crystal; space group; case; method; remark; result
Li4ThRuO6; C2; -; ML-hybrid DFT (HSE06); -; predicted band gap 1.87 eV
amorphous germanium-silicon-selenium-sulfur (14 at.% Ge, 14 at.% Si, 57 at.% Se and 15 at.% S); -; -; an ML model of a learned potential; -; mass density 3.20 g/cm³
amorphous Sb28Ge10Te46S16; -; -; ML-r2SCAN+rVV10; a learned potential made the glass; Young's modulus 20.6 GPa
Fe; Fm-3m; dilute Zr solute; ML-DFT (r2SCAN); -; dissolution energy from the elemental solute 0.76 eV